Machine-learning estimates, not calculations

P63/mmc LiNbO2(0001) on P63mc ZnO(10-10) by ML-estimated r2SCAN+rVV10 => work of separation (WoS) 1.5 J m⁻²
PtCoO2(0001)/FeNi(001) interface by ML-estimated r2SCAN+rVV10 => work of separation (WoS) 6.5 J m⁻²